Surrogate-model predictions

[ML-predicted HSE06] zinc-blende GaAs, yttrium atom occupying a gallium site next to an oxygen interstitial: equilibrium binding energy at the conduction band's bottom = 0.32 eV